A fitted model's guesses for possibly hypothetical materials.

Task: estimate the ML-r²SCAN+rVV10 result for amorphous (SiO2)0.802(La2O3)0.156(B2O3)0.042 (remark: a learned potential made the glass).
Answer: Young's modulus 64 GPa

Q: What does ML-r²SCAN+rVV10 give for amorphous Fe27Ag19S54 (at.%) (remark: a learned potential made the glass)?
A: The Young's modulus is 46.6 GPa.

Q: What does ML-r²SCAN+rVV10 give for amorphous Ge18Te70S12 (at.%) (remark: a learned potential made the glass)?
A: The Young's modulus is 19.2 GPa.

Q: What does ML-r²SCAN+rVV10 give for amorphous As57Ge17P4Se22 (remark: a learned potential made the glass)?
A: The Young's modulus is 28.7 GPa.